| Crystal | Space group | Functional | Formation energy from the elements [eV/atom] |
|---|---|---|---|
| Cu$_{2}$LiO$_{4}$ | #227 | ML-r2SCAN meta-GGA | -0.88 |
| Mg$_{5}$Y$_{4}$La | #123 | ML-r2SCAN meta-GGA | -0.09 |